Estimates, from a fitted model

# ML-estimated formation enthalpy [eV/atom]; ML-estimated Debye θ [kelvin]; ML-estimated polycrystalline shear modulus [GPa]; ML-estimated thermal conductivity [W m⁻¹ K⁻¹]; ML-estimated volume per atom V₀ [Å³ per atom]
RbAlBr4: -1.7 120 4.83 0.495 36.1
SiAg2: 0.08 260 32.5 35.2 16.73
LuBr3: -2.1 140 9.2 1.48 33.2
Ho2VO4(PO4): -3.3 440 59 6.1 12.48
P2O: -0.9 310 15.0 13.3 19.51
NaSb2Br7: -0.9 120 6.2 0.433 32.7
Zn3Mo2O2F14: -2.5 310 21.6 1.52 13.07
Ni10Ge7: -0.32 390 64 14.5 12.70
Li3BAs2: -0.46 300 18.0 4.89 18.08
Si2Bi2Te5: -0.24 160 15.8 0.71 31.3
Co5Ge3: -0.20 400 76 8.4 12.10
Rb3O: -0.9 99 2.49 12.3 49.5
MoMn2: -0.05 440 100 10.3 13.00
Ni0.79Cu0.21: -0.02 440 76 136 11.05
V4S: -0.50 470 82 6.4 13.26
Ru0.1Fe0.923As: -0.24 410 83 2.83 13.98
Sc2V2Cd2Ga2O13: -2.5 430 46.0 2.79 12.50
K2RuCl6: -1.5 180 7.5 0.92 25.8
LuVNi2P4O16: -2.5 520 57 3.03 11.72
Be3Bi2: 0.12 230 28.2 7.1 18.75
Mg0.2Ni0.8O: -1.6 640 98 16.7 9.16
FeI: -0.27 150 11.5 2.17 26.3
HfCO4: -2.7 530 84 8.7 10.17
IrAs: -0.33 290 76 11.2 15.71